All results below come from a machine-learned surrogate that estimates what the named method would give; none is a calculation or measurement. Some random noise has been added.

Note on the nearest-neighbour configuration of substitutional Na on the Zr site and substitutional Li on the Si site in ZrSiO4 (I41/amd): pair dissociation energy (energy needed to split the neutral pair into isolated neutral defects) with surrogate HSE06 is 2.61 eV.
In this work, the interface segregation energy (referenced to the dopant inside the semiconductor, negative if the best interface site attracts it) for Se substituting for Ge in the interfacial region of Ir2Si/Ge(110) (remark: an idealized interface) at the surrogate r2SCAN level is -2.42 eV.
In the case of Te on the Ge sublattice where In (body-centred tetragonal) meets Ge(001) (remark: an idealized interface), the segregation energy (negative when the best interface site is more stable than a site inside the semiconductor) from surrogate r2SCAN is -2.1 eV.
The predicted segregation energy for the Ti_i defect placed at the RhGa-on-SiGe(110) interface (remark: an idealized interface), using surrogate r2SCAN, is about -2.12 eV.
